# Machine-learning estimates for known or invented materials

ML-DD-r2SCANH with spin-orbit coupling run on Sc2SrSiO6 [P212121] finished: excess of the least direct gap over the band gap by DD-r2SCANH = 0.019 eV
ML-DD-r2SCANH with spin-orbit coupling run on MgLi3SbO5 [P1] finished: excess of the least direct gap over the band gap by DD-r2SCANH = 0.141 eV
ML-DD-r2SCANH with spin-orbit coupling run on ZnNaSiPN4 [I-4] finished: excess of the least direct gap over the band gap by DD-r2SCANH = 0.600 eV
ML-DD-r2SCANH run on PrAs3O9 [P21/m] (remark: 4f levels left out) finished: excess of the least direct gap over the band gap by DD-r2SCANH = 0.030 eV
ML-DD-r2SCANH with spin-orbit coupling run on Gd2TeO6 [P321] finished: excess of the least direct gap over the band gap by DD-r2SCANH = 0.045 eV
ML-DD-r2SCANH run on Ti2Zr2MgCaO10 [I41md] finished: excess of the least direct gap over the band gap by DD-r2SCANH = 0.041 eV
ML-DD-r2SCANH with spin-orbit coupling run on UTaO11AsS [P-1] finished: excess of the least direct gap over the band gap by DD-r2SCANH = 0.008 eV
ML-DD-r2SCANH with spin-orbit coupling run on Mn3SiO8 [Immm] finished: excess of the least direct gap over the band gap by DD-r2SCANH = 0.019 eV
ML-DD-r2SCANH with spin-orbit coupling run on RaPbV2O7 [P1] finished: excess of the least direct gap over the band gap by DD-r2SCANH = 0.064 eV
ML-DD-r2SCANH with spin-orbit coupling run on CdAg2SiTe4 [I-4] finished: excess of the least direct gap over the band gap by DD-r2SCANH = 0.000 eV
ML-DD-r2SCANH with spin-orbit coupling run on ErCl3 [Pnma] (remark: 4f levels left out) finished: excess of the least direct gap over the band gap by DD-r2SCANH = 0.023 eV
ML-DD-r2SCANH with spin-orbit coupling run on GdNaRb2H6 [Fm-3m] finished: excess of the least direct gap over the band gap by DD-r2SCANH = 0.076 eV
ML-DD-r2SCANH run on ZnP2 [I41/a] finished: excess of the least direct gap over the band gap by DD-r2SCANH = 0.071 eV
ML-DD-r2SCANH with spin-orbit coupling run on LaSSe [Cmce] finished: excess of the least direct gap over the band gap by DD-r2SCANH = 1.005 eV
ML-DD-r2SCANH with spin-orbit coupling run on Bi8MgCa3Cs16 [P-1] finished: excess of the least direct gap over the band gap by DD-r2SCANH = 0.056 eV
ML-DD-r2SCANH with spin-orbit coupling run on SrHf(BO3)2 [R-3c] finished: excess of the least direct gap over the band gap by DD-r2SCANH = 0.011 eV